Learned estimates of DFT results for materials that may not exist

Task: estimate the ML-r2SCAN+rVV10 with HSE06 band edges result for the Zr$_3$GeO$_8$ (001)/Sc$_2$O$_3$ (100) interface.
Answer: valence-band edge of Zr$_3$GeO$_8$ above that of Sc$_2$O$_3$ -0.56 eV

Task: estimate the ML-r2SCAN+rVV10 with HSE06 band edges result for Pnnm CaBr2(010) on Immm K2PtS2(001).
Answer: valence-band edge of CaBr$_2$ above that of K$_2$PtS$_2$ -4.70 eV

Q: What does ML-r2SCAN+rVV10 with HSE06 band edges give for the Ba$_2$BiSbO$_6$ (10$\bar{1}$4)/TiNiSn (110) interface?
A: The valence-band edge of Ba$_2$BiSbO$_6$ above that of TiNiSn is -1.40 eV.

Q: What does ML-r2SCAN+rVV10 with HSE06 band edges give for the ZrSe$_3$ (001)/ZnAl$_2$O$_4$ (110) interface?
A: The valence-band edge of ZrSe$_3$ above that of ZnAl$_2$O$_4$ is 2.00 eV.

Task: estimate the ML-r2SCAN+rVV10 with HSE06 band edges result for the ScAlN$_2$ (010) [wurtzite (10-10)]/Cu$_3$PSe$_4$ (010) interface.
Answer: valence-band edge of ScAlN$_2$ above that of Cu$_3$PSe$_4$ -1.21 eV

Q: What does ML-r2SCAN+rVV10 with HSE06 band edges give for the ferroelectric orthorhombic HfO$_2$ (100)/BaMgF$_4$ (010) interface?
A: The valence-band edge of HfO$_2$ above that of BaMgF$_4$ is 2.54 eV.

Q: What does ML-r2SCAN+rVV10 with HSE06 band edges give for the Cu$_2$CdGeTe$_4$ (001)/BaSnO$_3$ (100) interface, fit 2?
A: The valence-band edge of Cu$_2$CdGeTe$_4$ above that of BaSnO$_3$ is 1.91 eV.

Q: What does ML-r2SCAN+rVV10 with HSE06 band edges give for the TaRuSb (110)/Rb$_2$Se (111) interface?
A: The valence-band edge of TaRuSb above that of Rb$_2$Se is 1.86 eV.

Task: estimate the ML-r2SCAN+rVV10 with HSE06 band edges result for the BiF$_3$ (010)/ZnP$_2$ (001) interface.
Answer: valence-band edge of BiF$_3$ above that of ZnP$_2$ -3.58 eV

Task: estimate the ML-r2SCAN+rVV10 with HSE06 band edges result for the GaP (100)/tetragonal BaTiO$_3$ (110) interface.
Answer: valence-band edge of GaP above that of BaTiO$_3$ 2.93 eV

Q: What does ML-r2SCAN+rVV10 with HSE06 band edges give for P63/m Sr3GaN3(0001) on F-43m InSb(111)A?
A: The valence-band edge of Sr$_3$GaN$_3$ above that of InSb is -1.44 eV.

Q: What does ML-r2SCAN+rVV10 with HSE06 band edges give for the CdTe (100)/hexagonal MoS$_2$ (0001) interface?
A: The valence-band edge of CdTe above that of MoS$_2$ is 0.69 eV.

Q: What does ML-r2SCAN+rVV10 with HSE06 band edges give for P21/c Ba2TiO4(010) on Imma Zn2SnO4(101) [spinel (111)]?
A: The valence-band edge of Ba$_2$TiO$_4$ above that of Zn$_2$SnO$_4$ is -0.14 eV.

Task: estimate the ML-r2SCAN+rVV10 with HSE06 band edges result for the AlNbO$_4$ (110)/TaON (111) interface.
Answer: valence-band edge of AlNbO$_4$ above that of TaON -1.20 eV

Task: estimate the ML-r2SCAN+rVV10 with HSE06 band edges result for the ε-GaSe (0001)/CaZn$_2$As$_2$ (10$\bar{1}$1) interface.
Answer: valence-band edge of GaSe above that of CaZn$_2$As$_2$ -1.63 eV

Task: estimate the ML-r2SCAN+rVV10 with HSE06 band edges result for the Si (100)/InI (010) interface.
Answer: valence-band edge of Si above that of InI 0.05 eV